At the ML-r²SCAN level, FeAlTeO$_{6}$ (P2/m, no. 10) (temp. 300 K) shows an isotopically pure lattice thermal conductivity of 16.4 W/(m K).
At the ML-RPBE level, the (100) surface plane of NbNi$_{2}$Zn (P4/mmm, no. 123) shows an adsorption energy of Cl by RPBE of -1.94 eV.
At the ML-r²SCAN level, amorphous Fe56P32Hf12 (remark: a learned potential made the glass; the modulus is about 15% above a fully relaxed glass's) shows a Young's modulus of 149 GPa.
According to ML-r²SCAN+rVV10, amorphous tantalum titanium lead oxide (Ta$_{0.64}$Ti$_{0.22}$Pb$_{0.14}$O$_{2.18}$) (remark: a learned potential made the glass) has a Young's modulus of 81 GPa.
At the ML-r²SCAN level, a niobium contact to diamond(111) shows an interface energy of 2.57 J/m².
According to ML-r²SCAN, ordered K$_{0.8}$Rb$_{1.2}$Cd$_{2}$Po$_{2}$S (P$\bar{1}$, no. 2) has an electronic permittivity by r2SCAN of 5.96.
According to ML-r²SCAN with HSE06 band edges, PdBi2 on ZnO(10-10) (remark: this method failed a lab check) has an electron barrier of 0.02 eV.
At the ML-r²SCAN with HSE06 band edges level, substitutional Ca on the La site in orthorhombic La$_{2}$TiO$_{5}$ (remark: further charges may be stable) shows a transition level above valence band (0/-1) of 0.95 eV.
At the ML-r²SCAN level, SrNbO$_{2}$ (R$\bar{3}$, no. 148) shows a bulk modulus of 137 GPa.
According to ML-r²SCAN+rVV10 with HSE06 band edges, Se on S's site in In2S3 (Pnma) (in the growth that favours it most) (remark: further charges may be stable) has a formation energy with Fermi level in mid gap of 0.09 eV.
At the ML-HSE level, interstitial H in Sr4RhTaO8 (Cmmm) (remark: further charges may be stable) shows a transition level above valence band (0/-1) of 2.61 eV.
At the ML-r²SCAN level, a neutral Pd monovacancy in Mg$_{2}$Pd$_{2}$Si$_{3}$ (C2/m, no. 12) (Pd-rich limit) shows a formation energy of 2.14 eV.
At the ML-r²SCAN level, an YIn contact to germanium(110) shows an interface energy of -0.68 J/m².
According to ML-r²SCAN, Li in the Ag matrix (T = 900 K) has a free energy of segregation to grain boundaries of -0.08 eV.
According to ML-r²SCAN with HSE06 band edges, substitutional Al on the Hf site in spinel hafnium(IV) nitride (remark: further charges may be stable) has a transition level above valence band (0/-1) of 0.03 eV.
At the ML-HSE level, Hf$_{2}$ON$_{2}$ (Pnma, no. 62) shows an electronic permittivity of 7.28.